Estimated by a model fitted to DFT

compound, symmetry, system, method, remark, result
monoclinic ZrO2, -, "Ta hopping between interstitial positions, q = +3", ML-DFT-r2SCAN, -, migration barrier 2.43 eV
β-Ga2O3, C2/m, Re-Be pair (Re_Ga–Be_i), estimated DFT-HSE06, shallow levels aren't counted, (2+/0) level relative to the valence band maximum 3.86 eV
α-Al2O3, R-3c, Sn on Al's site next to Ti on Al's site, ML-estimated DFT-HSE06, -, "binding energy Eb (Sn_Al^{•} + Ti_Al^{•} -> (Sn_Al-Ti_Al)^{••}, positive means attraction) -0.4 eV"
zinc-blende ZnS, -, "vanadium hopping between interstitial positions, q = +1", ML-DFT-HSE06, -, migration barrier 1.07 eV
bixbyite Sc2O3, -, Ta-Fe pair (Ta_Sc–Fe_i), surrogate DFT-HSE06, -, "binding energy Eb (Ta_Sc^{×} + Fe_i^{×} -> (Ta_Sc-Fe_i)^{×}, positive means attraction) 0.74 eV"
wurtzite AlN, -, Si-O pair (Si_N–O_i), ML-DFT-HSE06, -, "binding energy Eb (neutral defects, positive means attraction) 2.21 eV"
diamond cubic Si, Fd-3m, Ag on Si's site next to interstitial O, surrogate DFT-HSE06, -, "binding energy Eb (Ag_Si^{×} + O_i^{×} -> (Ag_Si-O_i)^{×}, positive means attraction) 0.5 eV"
zinc-blende InP, -, Mg-Ni pair (Mg_In–Ni_i), ML-predicted DFT-HSE06, -, "binding energy Eb (Mg_In′ + Ni_i^{•} -> (Mg_In-Ni_i)^{×}, positive means attraction) 0.56 eV"